# Output of a DFT surrogate for possibly hypothetical materials

compound & symmetry & theory & formation energy [eV/atom] \\
\hline
ZrNb$_2$B$_2$ & C222$_1$, #20 & ML-r²SCAN & -0.63 \\
Mg$_2$TiSnO$_6$ & R$\bar{3}$, #148 & ML-r2SCAN+U & -2.78 \\
Ta$_4$NbVMo$_6$O$_4$ & Pmmm, #47 & ML-r²SCAN & -1.11 \\
Ru3Te5 & P21/c & ML-r2SCAN+rVV10 & -0.29 \\
LaZr$_4$Cu$_{10}$Si$_2$Ni$_4$ & P4$_2$/nmc, #137 & ML-r²SCAN & -0.35 \\
CuBa$_3$PdO$_6$ & R$\bar{3}$c, #167 & ML-r²SCAN & -2.00 \\
Hf2MnFeCo4B2 & P4/mbm & ML-r²SCAN & -0.42 \\
YZrO$_2$N & P6$_3$cm, #185 & ML-r2SCANh & -3.16 \\